Output of a DFT surrogate for known or invented materials (not simulated directly):

* chromium rhenium fluoride CrReF₇ in P2₁: ML-hybrid DFT (HSE06) estimated band gap 2.26 eV
* TlI in Pbcm: ML-HSE06+D3 estimated band gap 2.75 eV
* As3 Ca4 Ga2 Si2 Te10 in P2₁/c: ML-hybrid DFT (HSE06) estimated band gap 0.92 eV
* Ca1 Ge1 K2 Se1 Sr1 Te3 in R3m: ML-HSEsol estimated band gap 1.93 eV
* Mn1 O38 S7 Tc8 Te2 in C2: ML-hybrid DFT (HSE06) estimated band gap 1.88 eV
* Cu2ZnF8 in C2/m: ML-G0W0 with spin-orbit coupling estimated band gap 2.99 eV
* La6Te2SeO18 in Ccc2: ML-hybrid DFT (HSE06) estimated band gap 4.17 eV
* Zn7PdZr8F48 in R-3: ML-PBE0 estimated band gap 5.43 eV
* Ba15Zr16O45(TeO3) in C2: ML-hybrid DFT (HSE06) estimated band gap 2.54 eV
* CaMgAg4O4 in Immm: ML-hybrid DFT (HSE06) estimated band gap 1.49 eV
* lithium copper chromium telluride LiCuCr₂₀Te₃₂ in P4̄2m: ML-GW (G0W0@HSE06) estimated band gap 0.14 eV
* intermetallic CrCaBi in P4/nmm: ML-hybrid DFT (HSE06) estimated band gap 0.17 eV
* yttrium aluminum tungsten oxide Y₂₄Al₇WO₄₈ in P1: ML-hybrid DFT (HSE06) estimated band gap 2.08 eV
* CsAg3TiS4 in P-43m: ML-HSEsol estimated band gap 2.62 eV
* Zn16Sn15O45(SeO3) in R3: ML-hybrid DFT (HSE06) estimated band gap 2.35 eV
* Ba4Zn6F19 in I23: ML-hybrid DFT (HSE06) estimated band gap 0.00 eV